Estimates for ideal, clean interfaces

ML-estimated r2SCAN+rVV10 gives Pnnm Pd2B(101) on P63/mmc Zr(0001) an ideal work of separation of 4.1 J m⁻².
ML-estimated r2SCAN+rVV10 predicts that I4/mmm In(110) on Cmcm ZrTe5(010) has an ideal work of separation of 0.5 J m⁻².
ML-estimated r2SCAN+rVV10 gives tetragonal CoSn2(110) on tetragonal TlInTe2(110) (remark: this method failed a lab check: work of separation) an ideal work of separation of 0.8 J m⁻².
ML-estimated r2SCAN+rVV10 gives monoclinic MgV2O6(001) on hexagonal MoTe2(0001) an ideal work of separation of 0.3 J m⁻².
ML-estimated r2SCAN+rVV10 predicts that rhombohedral AgScO2(01-12) on trigonal SrMg2N2(10-11) has an ideal work of separation of 0.9 J m⁻².
ML-estimated r2SCAN+rVV10 predicts that Sr(001) on SnO2(101) (rutile structure) (remark: this method failed a lab check: a work of adhesion's change between two substrates) has an ideal work of separation of 3 J m⁻².
ML-estimated r2SCAN+rVV10 gives rhombohedral Ti2O3(0001) on D03 LaMg3(111) an ideal work of separation of 1.9 J m⁻².
ML-estimated r2SCAN+rVV10 predicts that Ce(111)/W-terminated WC(0001) (tungsten carbide type) (remark: this method has passed no lab check, and failed one on pairs that react) has an ideal work of separation of 3.6 J m⁻².
ML-estimated r2SCAN+rVV10 predicts that hexagonal SrAg5(0001) on bcc V(100) has an ideal work of separation of 2.9 J m⁻².
ML-estimated r2SCAN+rVV10 gives I-43m Li3NbO4(110) on F-43m GaAs(110) an ideal work of separation of 0.5 J m⁻².
ML-estimated r2SCAN+rVV10 gives F-43m GaAs(110) on Pnma LaAsTe(001) an ideal work of separation of 0.6 J m⁻².
ML-estimated r2SCAN+rVV10 gives hexagonal MoC(10-10) on cubic LaPd3(110) an ideal work of separation of 3.6 J m⁻².
ML-estimated r2SCAN+rVV10 gives Sn(100) on Al-ended Ti3AlC2(0001) (312 MAX structure) (remark: this method has passed no lab check, and failed one on pairs that react) an ideal work of separation of 1.5 J m⁻².
ML-estimated r2SCAN+rVV10 predicts that orthorhombic RuB2(001) on tetragonal Ti5Si4(001) has an ideal work of separation of 4.6 J m⁻².
ML-estimated r2SCAN+rVV10 predicts that rhombohedral CuInO2(01-12) on orthorhombic TcP3(100) has an ideal work of separation of 1.4 J m⁻².
ML-estimated r2SCAN+rVV10 gives Cmcm ZrGe2(021) on Pm-3m KMgH3(110) (remark: this method failed a lab check: work of separation) an ideal work of separation of 1 J m⁻².
ML-estimated r2SCAN+rVV10 gives tetragonal Ti3Ge(110) on hexagonal Ti5Si3(10-10) an ideal work of separation of 3.8 J m⁻².
ML-estimated r2SCAN+rVV10 predicts that trigonal Ta2C(0001) on hexagonal V2AlC(0001) has an ideal work of separation of 5.8 J m⁻².
ML-estimated r2SCAN+rVV10 predicts that CsCl-type ThTe(111) on bcc Li(111) has an ideal work of separation of 1.1 J m⁻².
ML-estimated r2SCAN+rVV10 predicts that L21 Co2FeAl(100) on orthorhombic PbZrO3(100) (remark: this method failed a lab check: work of separation) has an ideal work of separation of 1.1 J m⁻².
ML-estimated r2SCAN+rVV10 predicts that P63/mmc PtSn(10-10) on Fm-3m Rb2Te(111) (remark: this method failed a lab check: work of separation) has an ideal work of separation of 0.6 J m⁻².
ML-estimated r2SCAN+rVV10 gives fcc Al(110) on hexagonal Tm(0001) an ideal work of separation of 2.7 J m⁻².
ML-estimated r2SCAN+rVV10 predicts that hexagonal Hf5Si3(10-10) on orthorhombic P(010) (remark: this method failed a lab check: work of separation) has an ideal work of separation of 3.1 J m⁻².
ML-estimated r2SCAN+rVV10 predicts that tetragonal Y2BiO2(101) on cubic CoAl(110) has an ideal work of separation of 1.6 J m⁻².